# Output of a DFT surrogate

compound & symmetry & method & estimated band gap Eg [eV] \\
\hline
Ca5Hf3Ga8Ag3 & Cmmm & ML-DFT (r2SCAN) & 0.00 \\
CsPbVO4 & P21/m & ML-DFT (r2SCAN) & 3.75 \\
ZnGaSe2 & Cmc21 & ML-r²SCAN+rVV10 & 1.44 \\
Sc8Ir3Pd12Au9 & P-31m & ML-DFT (r2SCAN) & 0.00 \\
Sc2SbHfS6 & R3 & ML-DFT (r2SCAN) & 0.10 \\
Nb4AlFe4Ni20Ir & R3 & ML-DFT (r2SCAN) & 0.00 \\
ScAgWC2O9 & C2/c & ML-DFT (r2SCAN) & 2.89 \\
disodium selenide & Pnma & ML-DFT (r2SCAN) & 2.44 \\
Ba2SrFeN3 & C2/c & ML-DFT (r2SCAN) & 0.08 \\
CsY2SbH4O9 & P-1 & ML-DFT (r2SCAN) & 4.01 \\
Sc2Te2Se & C2/c & ML-r²SCAN+rVV10 & 0.47 \\
Nb4Hg3Te2KrF24 & Pmc21 & ML-r²SCAN+rVV10 & 3.07 \\